All results below come from a machine-learned surrogate that estimates what the named method would give; none is a calculation or measurement. Some random noise has been added.

ML-predicted r2SCAN puts the best-site segregation energy (interface minus semiconductor interior) for one N atom in an interstitial position located at the Si(001)/Ga (α-gallium) boundary (remark: an idealized interface) at -1.4 eV.
The value we adopt for the ML-predicted HSE06 pairing energy (isolated neutral defects minus neutral pair, positive if bound) of the nearest-neighbour pair of Cr substituting for Ge and Se occupying one Ge site in SiGe (F-43m) is about 1.28 eV.
The ML-predicted r2SCAN+rVV10 result for the separation energy per unit area (after relaxation, impurity kept on the side that minimizes the energy) of Pd(001) on baddeleyite-type HfO2(111) with Si impurities at 5.1e14 cm⁻² between them (remark: this method failed a lab check: a work of adhesion's change between two substrates) is about 0.8 J/m².
The defect-defect binding energy obtained with ML-predicted HSE06 for the Sr_Si substitutional defect adjacent to a single F interstitial in Si (remark: all defects neutral) is about 2.42 eV.
For the Sb(0001)/MnP-type NiSi(011) junction incorporating B at a coverage of 1.83 ML (remark: this method has passed no lab check, and failed one on pairs that react), the relaxed work of separation expected from ML-predicted r2SCAN+rVV10 is 0.4 J/m2.
